Cu2InBSe4 [I-4], Mn_In
functional: ML-hybrid DFT (HSE06)
remark: further charges may be stable
charge-state transition level (-/0) under the CBM: 1.38 eV